Predictions of a model fitted to DFT (not simulated directly)

According to ML-HSE06, the (01-1) facet of GaEu(C2O4)(SO3)·3H2O (P-1, No. 2) (from the bulk band edges) has an ionization energy of 8.10 eV.
At the ML-r²SCAN+rVV10 level, amorphous Sb44Si20Bi9Se27 (remark: a learned potential made the glass) shows a Young's modulus of 29.4 GPa.